# A fitted model's guesses for materials that may not exist (not first-principles results)

* (Ge$_{0.63}$Zr$_{0.37}$)O$_{2}$ glass: ML-r2SCAN+rVV10 (remark: a learned potential made the glass) ⟨CN_cation⟩ 5.0
* B-Sc-Hf-Al-O glass (cation ratio B:Sc:Hf:Al = 47:20:19:14): ML-r2SCAN+rVV10 (remark: a learned potential made the glass) ⟨CN_cation⟩ 4.6